Task: estimate the ML-r2SCAN result for AlHf3Si2Se3 (P-4m2).
Answer: net magnetization 0.000 μB/atom

Task: estimate the ML-r2SCAN+rVV10 result for RbDy2CuN4 (Cmcm).
Answer: equivalent Debye temperature for the first phonon frequency moment 583 K